Estimated by a model fitted to DFT

Q: What does ML-HSE06 give for vacancy-assisted As on Si sites (with V_Si) in the 0 charge state in SiC (4H)?
A: The migration barrier is 5.1 eV.